Predictions of a model fitted to DFT for materials that may not exist (not first-principles results):

formula	space group	functional	largest shear component of the piezoelectric strain tensor [pC/N]
Zn₂Sn₃O₈	P6₃mc	ML-r2SCAN	4